ML-r2SCAN gives amorphous Ga65Al23Si12 oxide (remark: a learned potential made the glass) a static dielectric constant ε0 of 9.6. ML-r2SCAN predicts that Zr3In on BP(001) has an interface energy per unit area of 0.28 J/m^2.